Rough figures, taken from calculations and perturbed at random

crystal; symmetry; system; method; result
alpha-aluminum(III) oxide; R-3c; Zn–Ti defect pair (Zn_Al–Ti_Al); approximate DFT-HSE06; transition level above valence band (-1/-2) 6.64 eV
m-hafnium(IV) oxide; -; O–O defect pair (O_i–O_i); approximate DFT-HSE06; transition level above valence band (+2/+1) 1.11 eV